compound	symmetry	theory	result
Th3Ni3Bi4	I-43d	ML-HSE06 with spin-orbit coupling where it matters, averaged at 300 K, over all directions	average effective mass of holes with the HSE06 hybrid functional 1.41 m0
Ag2AlSbS4	P1	ML-r2SCAN meta-GGA	valence-band hole effective mass 1.08 m0